Estimates, from a fitted model

For each compound: ML-estimated fundamental band gap [eV]; ML-estimated melting point T_m [K]; ML-estimated formation enthalpy [eV/at.]; ML-estimated highest zone-centre phonon frequency [THz]
Tl6Zn(TeO5)2: 2.65 971 -1.1 19.4
K3O4P: 6.10 1310 -2.5 30.9
BCl8V: 2.30 305 -1.1 25.1
AsGe5RbSn: 0.68 757 -0.14 7.89
As2S0.03Se2.97: 1.90 638 -0.17 8.66
B3CoLiO6: 4.10 1379 -2.4 40.6
H5PbC2SN6F: 3.30 541 -0.10 110
Hg0.8Cd0.2S: 1.17 1100 -0.33 9.48
Eu2.97Sr0.03In2P4: 0.46 1551 -1.1 8.52
Sm9W3Se2Cl9O22: 3.45 1465 -2.8 25.0
O9Tm2W2: 3.95 1806 -3.0 27.1
Rb4TiTe3Se: 1.89 974 -1.2 8.82
Re2WO6: 0.64 1822 -1.7 24.3
Ge0.35Sn0.65O2: 3.91 1827 -2.0 25.0
CoTa1.7Nb0.3O5.85N0.1: 2.85 1885 -2.6 27.3
Zn0.78Cd0.22Se (F-43m): 2.33 1550 -0.8 6.60